Calculated results with some random noise added

approximate HSE06 run on monoclinic HfO2 in No. 14, Zr substituting for Hf next to Si substituting for Hf finished: (-/0) CTL above the VBM = 4.41 eV
approximate HSE06 run on 4H-SiC, interstitial F next to As substituting for Si finished: (0/2+) CTL above the VBM = 0.49 eV